# ML estimates

Calculations on Ba4BiAsO (Amm2, no. 38) (temperature: 300) with ML-DFT-r2SCAN yield a lattice contribution to the thermal conductivity at 300 K (directional average, single isotope per element, r2SCAN + BTE) of 0.9 W/m·K.
Calculations on YZrO3 (Ama2) (at 300 K) with ML-DFT-r2SCAN yield a phonon thermal conductivity of the isotopically pure crystal of 8 W/m·K.
Calculations on RbAl (P212121, no. 19) with ML-r2SCAN+rVV10 yield a lattice contribution to the thermal conductivity at 300 K (directional average, single isotope per element, r2SCAN + BTE) of 0.7 W/m·K.
Calculations on Li2O (C2) (temperature: 300) with ML-DFT-r2SCAN yield a lattice contribution to the thermal conductivity at 300 K (directional average, single isotope per element, r2SCAN + BTE) of 10 W/m·K.
With ML-r2SCAN+rVV10, we obtain for Bi2CrS4 (Pnma) a lattice contribution to the thermal conductivity at 300 K (directional average, single isotope per element, r2SCAN + BTE) of 1.1 W/m·K.
Calculations on La3MnTaSe7 (P63, no. 173) (for T = 300 K) with ML-r2SCAN+rVV10 yield a phonon thermal conductivity of the isotopically pure crystal of 1.0 W/m·K.
With ML-DFT-r2SCAN, we obtain for HgBi2F8 (P4/mcc) (at 300 K) a phonon thermal conductivity of the isotopically pure crystal of 1.4 W/m·K.
With ML-DFT-r2SCAN, we obtain for Zn2SnO4 (Pnma, no. 62) (for T = 300 K) a phonon thermal conductivity of the isotopically pure crystal of 8 W/m·K.
Calculations on Cs6SiP14C4N22 (P21/m, no. 11) (temperature: 300) with ML-DFT-r2SCAN yield a lattice contribution to the thermal conductivity at 300 K (directional average, single isotope per element, r2SCAN + BTE) of 4 W/m·K.
Calculations on Pr2Ti3O9 (Imma, no. 74) (for T = 300 K) with ML-DFT-r2SCAN yield a phonon thermal conductivity of the isotopically pure crystal of 2.2 W/m·K.
With ML-r2SCAN+rVV10, we obtain for Zn3Ga2Se6 (R3, no. 146) (for T = 300 K) a phonon thermal conductivity of the isotopically pure crystal of 6 W/m·K.
With ML-r2SCAN+rVV10, we obtain for Rb10AlAg2P5 (Immm) (temperature: 300) a lattice contribution to the thermal conductivity at 300 K (directional average, single isotope per element, r2SCAN + BTE) of 0.6 W/m·K.
With ML-DFT-r2SCAN, we obtain for CuGaMoO5 (P21/c, no. 14) a lattice contribution to the thermal conductivity at 300 K (directional average, single isotope per element, r2SCAN + BTE) of 2.0 W/m·K.
With ML-DFT-r2SCAN, we obtain for Li2BaSi (P-43m, no. 215) (for T = 300 K) a phonon thermal conductivity of the isotopically pure crystal of 2.3 W/m·K.
Calculations on PtFeO3 (R3, no. 146) (for T = 300 K) with ML-r2SCAN+U yield a phonon thermal conductivity of the isotopically pure crystal of 13 W/m·K.
With ML-r2SCAN+rVV10, we obtain for Sb(SH)S (Pnma, no. 62) (for T = 300 K) a phonon thermal conductivity of the isotopically pure crystal of 2.0 W/m·K.
With ML-DFT-r2SCAN, we obtain for Bi4Te4O11 (P1, no. 1) a lattice contribution to the thermal conductivity at 300 K (directional average, single isotope per element, r2SCAN + BTE) of 0.7 W/m·K.
Calculations on TbAl4WBrO10 (C2) (at 300 K) with ML-DFT-r2SCAN yield a phonon thermal conductivity of the isotopically pure crystal of 4 W/m·K.
With ML-DFT-r2SCAN, we obtain for CdZnGeSiN4 (I-4, no. 82) (temperature: 300) a lattice contribution to the thermal conductivity at 300 K (directional average, single isotope per element, r2SCAN + BTE) of 31 W/m·K.
Calculations on MgSb2O4 (P42/mbc, no. 135) (temperature: 300) with ML-DFT-r2SCAN yield a lattice contribution to the thermal conductivity at 300 K (directional average, single isotope per element, r2SCAN + BTE) of 5 W/m·K.
Calculations on Mg6Ni4Mn5O20 (C2) (at 300 K) with ML-r2SCAN+U yield a phonon thermal conductivity of the isotopically pure crystal of 18 W/m·K.
With ML-r2SCAN+rVV10, we obtain for GaSnS3 (R-3, no. 148) (temperature: 300) a lattice contribution to the thermal conductivity at 300 K (directional average, single isotope per element, r2SCAN + BTE) of 2.5 W/m·K.
Calculations on Li3Sm3S2O12 (Ia-3d) with ML-DFT-r2SCAN yield a lattice contribution to the thermal conductivity at 300 K (directional average, single isotope per element, r2SCAN + BTE) of 6 W/m·K.
Calculations on Sr6ZrO8 (Fm-3m, no. 225) with ML-DFT-r2SCAN yield a lattice contribution to the thermal conductivity at 300 K (directional average, single isotope per element, r2SCAN + BTE) of 5 W/m·K.